crystal	space group	functional	formation energy with SOC [eV per atom]
Zr8FePd3	P4/mmm	ML-r²SCAN	-0.4